Surrogate-model predictions

* hexagonal WS2 (0001)/trigonal Ac2O3 (0001) stack: surrogate r2SCAN+rVV10 work of separation 0.83 J/m²
* cubic HfRu (100)/rutile-type IrO2 (110) stack: surrogate r2SCAN+rVV10 work of separation 6.05 J/m²
* simple cubic Po (100)/cubic RbI (100) stack: surrogate r2SCAN+rVV10 (remark: this method failed a lab check: work of separation) work of separation 0.31 J/m²
* cubic Yb (111)/monoclinic TiO (20-1) stack: surrogate r2SCAN+rVV10 work of separation 1.39 J/m²
* β-TeO3 (01-12)/t-ZrO2 (001) stack: surrogate r2SCAN+rVV10 work of separation 2.29 J/m²
* I-42d CdSnAs2(100) on I-42m Cu2CdSnTe4(001): surrogate r2SCAN+rVV10 work of separation 0.55 J/m²
* anti-K2NiF4-type Ca4P2O (001)/trigonal BaMg2P2 (0001) stack: surrogate r2SCAN+rVV10 work of separation 0.91 J/m²
* B1 HoS (100)/cubic YB12 (100) stack: surrogate r2SCAN+rVV10 work of separation 2.24 J/m²
* Pm-3m YAg(100) on P-6m2 WC(11-20): surrogate r2SCAN+rVV10 work of separation 3.81 J/m²
* cubic RuAl (110)/cubic ScSb (100) stack: surrogate r2SCAN+rVV10 work of separation 2.48 J/m²
* Ba (110) on Sn-ended SrSnO3 (010): surrogate r2SCAN+rVV10 (remark: this method failed a lab check: a work of adhesion's change between two substrates) work of separation 2.82 J/m²
* orthorhombic K2PtS2 (011)/cubic YN (100) stack: surrogate r2SCAN+rVV10 work of separation 0.58 J/m²
* Pm-3m ScAl3(111) on Fm-3m Al(110): surrogate r2SCAN+rVV10 work of separation 1.84 J/m²
* CuAu-I-type MnPt (001)/monoclinic Gd3BiO3 (100) stack: surrogate r2SCAN+rVV10 (remark: this method failed a lab check: work of separation) work of separation 2.29 J/m²
* tetragonal Ti5Se4 (100)/trigonal MgBr2 (0001) stack: surrogate r2SCAN+rVV10 (remark: this method failed a lab check: work of separation) work of separation 0.21 J/m²
* cubic La (100)/rhombohedral perovskite LaCuO3 (01-12) stack: surrogate r2SCAN+rVV10 work of separation 7 J/m²